Values estimated by a neural network (not simulated directly):

We ran ML-r2SCAN on an isolated V solute atom in body-centered cubic Mo and found that its solution energy relative to the elemental solute is -0.51 eV.
When In5As3Te3 (Pmm2) is calculated with ML-HSEsol, the predicted band-gap energy is 0.47 eV.
When BeO(101̄0) [P6₃mc]/Te₂SO₇(010) [Pmn2₁] is calculated with ML-r²SCAN+rVV10 with HSE06 band edges, the VBM of BeO relative to Te₂SO₇ is 1.82 eV.
We ran an ML model of a dielectric-dependent hybrid+SOC on β-AlIn0.5Ga0.5O3/β-Al1.25In0.5Ga0.25O3 on β-Al1.5In0.5O3(001) (remark: this method failed a lab check) and found that its CBM of β-Al₁.₂₅In₀.₅Ga₀.₂₅O₃ relative to β-AlIn₀.₅Ga₀.₅O₃ is 0.32 eV.